Surrogate-model predictions

We ran estimated HSE06 on diffusion of interstitial tantalum in diamond-cubic germanium [Fd-3m, No. 227] (doubly positive) and found that its migration barrier is 1.62 eV.

We ran ML-HSE06 on the Mg_{Ge}-Se_{O} complex in hexagonal germanium dioxide (remark: shallow levels aren't counted) and found that its transition level above valence band (-1/-2) is 3.95 eV.